Values estimated by a neural network (not calculations):

YPt2ZnGa2 [P-3m1] by ML-r2SCAN meta-GGA => free-carrier plasma frequency 6.0 eV
Y2MnGe2 [C2/m] by ML-r2SCAN meta-GGA => free-carrier plasma frequency 1.0 eV